# Neural-network predictions for real and hypothetical materials (not simulated directly)

At the ML-DFT (r2SCAN) level, LaMnCuSi2 in I-4m2 shows a maximum plasma frequency of 4.1 eV.
At the ML-DFT (r2SCAN) level, Ir4TiZn3 in P4/mmm, tetragonal shows a maximum plasma frequency of 5.8 eV.
At the ML-DFT (r2SCAN) level, Ca2Pd4SnP3 in P-4m2 shows a maximum plasma frequency of 4.5 eV.
At the ML-r2SCAN+rVV10 level, Ba4GaAs4 in P2/m shows a maximum plasma frequency of 1.8 eV.
At the ML-DFT (r2SCAN) level, Ba3Zr2NbGa12Pt6 in P-1, triclinic shows a maximum plasma frequency of 3.6 eV.
According to ML-DFT (r2SCAN), HfZrTi2Al2FeAg in P4/mmm, tetragonal has a maximum plasma frequency of 3.1 eV.
At the ML-DFT (r2SCAN) level, YCu2ZnGa2 in P-3m1, trigonal shows a maximum plasma frequency of 6.3 eV.
At the ML-DFT (r2SCAN) level, PtSb3Sc3Ge2 in P-62m shows a maximum plasma frequency of 3.4 eV.
According to ML-DFT (r2SCAN), HfSe in P-6m2, hexagonal has a maximum plasma frequency of 1.1 eV.
At the ML-DFT (r2SCAN) level, Sc5In6 in Immm, orthorhombic shows a maximum plasma frequency of 3.1 eV.
According to ML-DFT (r2SCAN), La3PdCu3 in Cmcm has a maximum plasma frequency of 3.2 eV.
According to ML-DFT (r2SCAN), Y8Zn3Bi12AsPt16 in P-4m2, tetragonal has a maximum plasma frequency of 3.6 eV.
According to ML-DFT (r2SCAN), Ti2CuPd3 in Pcca, orthorhombic has a maximum plasma frequency of 3.7 eV.
At the ML-DFT (r2SCAN) level, Ca2Rh5SnB2 in P4/mbm, tetragonal shows a maximum plasma frequency of 3.6 eV.
At the ML-DFT (r2SCAN) level, Nb4NiGa in P4/mcc shows a maximum plasma frequency of 3.2 eV.
According to ML-DFT (r2SCAN), O2Zn3 in P-6, hexagonal has a maximum plasma frequency of 3.8 eV.
At the ML-DFT (r2SCAN) level, Sc3ZnCu6Ge in R-3m, rhombohedral shows a maximum plasma frequency of 3.8 eV.
At the ML-DFT (r2SCAN) level, Ga3TeP in Cmcm, orthorhombic shows a maximum plasma frequency of 3.9 eV.
According to ML-DFT (r2SCAN), LaHf2Rh2B2N3 in I4/mmm, tetragonal has a maximum plasma frequency of 4.4 eV.
According to ML-r2SCAN+rVV10, PtTi2Se6 in Pnnm has a maximum plasma frequency of 0.8 eV.
At the ML-DFT (r2SCAN) level, Zr2MnIr in P4/mmm, tetragonal shows a maximum plasma frequency of 4.5 eV.
At the ML-DFT (r2SCAN) level, ZrSiGe2 in P4/nmm, tetragonal shows a maximum plasma frequency of 4.6 eV.
At the ML-DFT (r2SCAN) level, Sc2Ni3Pd2 in C2/m, monoclinic shows a maximum plasma frequency of 3.7 eV.
According to ML-DFT (r2SCAN), CoMnAlS4 in Imma, orthorhombic has a maximum plasma frequency of 1.7 eV.